AgMgTiNbO6 [R3]
functional: ML-HSE06 hybrid DFT
total (electronic + ionic) dielectric constant: 25.7